ML-r2SCAN+rVV10 gives Ba3Sr2Mg2Au4 [P-3m1, No. 164] a 650 nm reflectance of 69 %.
ML-r2SCAN predicts that Pd3ZnAl2 [Pmma, No. 51] has a 650 nm reflectance of 81 %.
ML-r2SCAN gives La8CoGe2Ru2Pt3 [Pmc21] a 650 nm reflectance of 54 %.
ML-r2SCAN gives V4SnSiC2 [P-6m2, No. 187] a 650 nm reflectance of 52 %.
ML-r2SCAN gives BaAu11Cu [C2/m, No. 12] a 650 nm reflectance of 69 %.
ML-r2SCAN predicts that Ca5TlAg4 [P4/mmm, No. 123] has a 650 nm reflectance of 69 %.
ML-r2SCAN gives Nb4W3Co [P4/mmm, No. 123] a 650 nm reflectance of 62 %.
ML-r2SCAN gives Sc2Mg2Ag2NiIn [P-4m2, No. 115] a 650 nm reflectance of 51 %.
ML-r2SCAN gives Ti6MoCo5 [Cmmm, No. 65] a 650 nm reflectance of 54 %.
ML-r2SCAN predicts that La2AuZn3Sb4 [P-4m2, No. 115] has a 650 nm reflectance of 56 %.
ML-r2SCAN+rVV10 gives Sr12MgPt5Au3 [P-31m, No. 162] a 650 nm reflectance of 60 %.
ML-r2SCAN predicts that Hf8Rh2S [C2/m, No. 12] has a 650 nm reflectance of 55 %.